Values estimated by a neural network for materials that may not exist (not calculations)

| formula | symmetry | system | theory | remark | result |
|---|---|---|---|---|---|
| amorphous La42Sr31Ta18Hf9 oxide | - | - | ML-r2SCAN+rVV10 | a learned potential made the glass | ρ 6.36 g/cc |
| crystalline Mg3HfN4/a-HfO2 gate stack | - | - | ML-r2SCAN | a learned potential made the glass; this method failed a lab check | effective work function of the metal on the dielectric 3.79 eV |
| Ge3Te2PbSeS | #2 | - | ML-r2SCAN and r2SCAN+rVV10 | - | static relative permittivity 43.2 |
| Ba2Sr8ZrPb3O15 | #15 | - | ML-r2SCAN | - | hole effective mass 1.11 mₑ |
| Hf | #194 | dilute Pd impurity | ML-r2SCAN | - | dissolution energy from the elemental solute -0.31 eV |
| Sr3CaPd | #8 | - | ML-PBEsol | - | estimated VBM–CBM gap 0.00 eV |
| CaCuGe3 | #10 | - | ML-r2SCAN | - | ΔH_f -0.30 eV per atom |
| CsSn9Se18 | #164 | - | ML-HSE06 | - | estimated VBM–CBM gap 0.00 eV |